Surrogate-model predictions for possibly hypothetical materials (not simulated directly):

Calculations on CuZn(SeO3)2 (space group P21/c) with ML-r²SCAN yield an electron effective mass m$_n$* (density of states) of 13.9 m_e. Calculations on monoclinic ScLiSrS$_3$ (space group C2/m) with ML-r²SCAN yield an electron effective mass m$_n$* (density of states) of 0.85 m_e. With ML-r2SCAN+rVV10, we obtain for trigonal Pr3RhTe4 (space group P3_2) an electron effective mass m$_n$* (density of states) of 1.22 m_e. With ML-r²SCAN, we obtain for monoclinic SrRuF5 (space group P2_1/c) an electron effective mass m$_n$* (density of states) of 20.3 m_e. Calculations on triclinic Al$_{27}$As$_{25}$N$_2$ (space group P1) with ML-r²SCAN yield an electron effective mass m$_n$* (density of states) of 0.52 m_e. With ML-r²SCAN, we obtain for monoclinic Al$_3$ScY$_3$LaO$_{12}$ (space group P2$_1$/m) an electron effective mass m$_n$* (density of states) of 2.05 m_e. With ML-r2SCAN+rVV10, we obtain for triclinic VHf$_2$Se$_2$S$_4$ (space group P1) an electron effective mass m$_n$* (density of states) of 4.0 m_e. With ML-r²SCAN, we obtain for rhombohedral yttrium hydroxide (Y(OH)$_3$) (space group R-3) an electron effective mass m$_n$* (density of states) of 0.56 m_e. Calculations on rhombohedral BaCsCl$_3$ (space group R3c) with ML-r2SCAN+rVV10 yield an electron effective mass m$_n$* (density of states) of 0.45 m_e. With ML-r2SCAN+U, we obtain for orthorhombic MoZrO$_4$ (space group Cmmm) an electron effective mass m$_n$* (density of states) of 1.51 m_e. With ML-r²SCAN, we obtain for Cs2Sn2Bi4TeO12 (space group C2/c) an electron effective mass m$_n$* (density of states) of 1.20 m_e. Calculations on triclinic C$_{28}$H$_{46}$Fe (space group P-1) with ML-r2SCAN+rVV10 yield an electron effective mass m$_n$* (density of states) of 11.1 m_e. With ML-r2SCAN+U+rVV10, we obtain for orthorhombic MnAgK$_2$Cl$_5$ (space group Cmc2$_1$) an electron effective mass m$_n$* (density of states) of 0.47 m_e. With ML-r²SCAN, we obtain for LiTl2CrF6 (space group Fm-3m) an electron effective mass m$_n$* (density of states) of 1.75 m_e. Calculations on monoclinic HfCoSmO$_4$ (space group P2$_1$) with ML-r²SCAN yield an electron effective mass m$_n$* (density of states) of 6.4 m_e. Calculations on TlAl3O6(TeO3)2 (space group P63) with ML-r²SCAN yield an electron effective mass m$_n$* (density of states) of 0.42 m_e. With ML-r2SCAN+rVV10, we obtain for DyI2Br (space group Cmcm) an electron effective mass m$_n$* (density of states) of 1.47 m_e. With ML-r²SCAN, we obtain for BaTiGeO5 (space group C2/c) an electron effective mass m$_n$* (density of states) of 2.30 m_e. With ML-r²SCAN, we obtain for tetragonal NpNa$_2$PN$_4$ (space group I-4) an electron effective mass m$_n$* (density of states) of 7.5 m_e. Calculations on Sr3AsN (space group Pnma) with ML-r²SCAN yield an electron effective mass m$_n$* (density of states) of 0.52 m_e. Calculations on Na6MnI6Cl2 (space group Fm-3m) with ML-r2SCAN+U+rVV10 yield an electron effective mass m$_n$* (density of states) of 1.80 m_e. With ML-r2SCAN+rVV10, we obtain for orthorhombic Al$_2$CuPN$_4$ (space group Pnnm) an electron effective mass m$_n$* (density of states) of 0.58 m_e. With ML-r2SCAN+rVV10, we obtain for AlNS2Cl6 (space group P21/m) an electron effective mass m$_n$* (density of states) of 9.2 m_e. With ML-r2SCAN+rVV10, we obtain for triclinic Ge$_6$H$_{16}$CoN$_{10}$O$_8$ (space group P-1) an electron effective mass m$_n$* (density of states) of 1.73 m_e. With ML-r2SCAN+rVV10, we obtain for Sr(NF6)2 (space group P-4m2) an electron effective mass m$_n$* (density of states) of 1.26 m_e. Calculations on triclinic C$_{13}$H$_{16}$INOS (space group P-1) with ML-r2SCAN+rVV10 yield an electron effective mass m$_n$* (density of states) of 6.6 m_e. With ML-r²SCAN, we obtain for rhombohedral HgK$_6$F$_8$ (space group R-3) an electron effective mass m$_n$* (density of states) of 0.86 m_e. With ML-r²SCAN, we obtain for tetragonal Ti$_3$Rb$_2$O$_7$ (space group I-4) an electron effective mass m$_n$* (density of states) of 8.3 m_e. Calculations on trigonal Rh$_3$Sc$_4$LaO$_{12}$ (space group P-31m) with ML-r²SCAN yield an electron effective mass m$_n$* (density of states) of 7.8 m_e. With ML-r2SCAN+rVV10, we obtain for rhombohedral SnMnK$_2$I$_6$ (space group R3) an electron effective mass m$_n$* (density of states) of 1.98 m_e. With ML-r2SCAN+U, we obtain for monoclinic VSb$_3$As$_4$O$_{16}$ (space group Pm) an electron effective mass m$_n$* (density of states) of 3.3 m_e. With ML-r2SCAN+rVV10, we obtain for C15F14Se2 (space group Fdd2) an electron effective mass m$_n$* (density of states) of 4.5 m_e.